TiS on AlN(0001) | ML-r2SCAN | interfacial energy γ: 1.54 J/m²
Ca₂In on Si(111), with segregated P | ML-r2SCAN | interfacial energy γ: -0.36 J/m²
Ru₂Si on 3C-SiC(100) | ML-r2SCAN | interfacial energy γ: 1.61 J/m²
Pt3In on InAs(110) | ML-r2SCAN | interfacial energy γ: 0.38 J/m²